Estimated by a model fitted to DFT

| formula | method | remark | work of separation [J/m2] |
|---|---|---|---|
| Fm-3m YB12(110) on Fm-3m CaF2(110) | surrogate r²SCAN+rVV10 | this method failed a lab check: work of separation | 1.23 |
| CaZnF4(001) on top of cubic BN(100) | surrogate r²SCAN+rVV10 | - | 2.72 |
| Im-3m Mo(100) on Ccce AuSn4(010) | surrogate r²SCAN+rVV10 | - | 3.48 |
| I4/m Ti5Te4(110) on Fm-3m HfC(100) | surrogate r²SCAN+rVV10 | - | 0.86 |
| SrHg(100) on top of TaON(111) | surrogate r²SCAN+rVV10 | this method failed a lab check: work of separation | 1.66 |
| Ti2C(100) on top of CsCl(100) | surrogate r²SCAN+rVV10 | this method failed a lab check: work of separation | 0.88 |
| P4/nmm TaMoN(001) on Fm-3m NbC(100) | surrogate r²SCAN+rVV10 | - | 3.83 |
| LiTl(100) on top of CaAg(010) | surrogate r²SCAN+rVV10 | - | 1.21 |
| Pnma PdSi(101) on Pm-3m SmRh(100) | surrogate r²SCAN+rVV10 | - | 3.59 |
| P2/c Lu2WO6(101) on Pna21 MgSiN2(010) | surrogate r²SCAN+rVV10 | - | 2.07 |
| I-42m Cu2WS4(001) on Fm-3m SrO(100) | surrogate r²SCAN+rVV10 | - | 0.43 |
| Al3Sc(111)–BaO(001) interface | surrogate r²SCAN+rVV10 | this method failed a lab check: a work of adhesion's change between two substrates | 0.82 |
| P63/mmc Zr(10-11) on P63mc ZnO(0001)A | surrogate r²SCAN+rVV10 | this method failed a lab check: work of separation | 3.86 |
| ScS(100) on top of Al(111) | surrogate r²SCAN+rVV10 | - | 1.05 |
| P63/mmc Ti(10-10) on Fm-3m Pb(111) | surrogate r²SCAN+rVV10 | - | 2.41 |
| HfN(100) on top of MnO(100) | surrogate r²SCAN+rVV10 | this method failed a lab check: work of separation | 3 |
| Ca(110) on top of Sc2C(01-11) | surrogate r²SCAN+rVV10 | - | 1.23 |
| Ti3AlN(110) on top of Cu6Sn5(001) | surrogate r²SCAN+rVV10 | - | 3.38 |
| YPt3(100) on top of KZnF3(110) | surrogate r²SCAN+rVV10 | this method failed a lab check: work of separation | 1.34 |
| Ti2AlN(10-10) on top of WP2(010) | surrogate r²SCAN+rVV10 | - | 1.91 |
| SrPd2(110) on top of Ir(100) | surrogate r²SCAN+rVV10 | - | 3.76 |
| Cu2GeTe3(121) on top of Cr2AlC(0001) | surrogate r²SCAN+rVV10 | - | 2.85 |
| P6422 TaSi2(10-11) on Fm-3m Ag(100) | surrogate r²SCAN+rVV10 | - | 2.14 |
| P63/mmc Cr2AlC(0001) on R-3 ZnPtF6(01-12) | surrogate r²SCAN+rVV10 | this method failed a lab check: work of separation | 3.56 |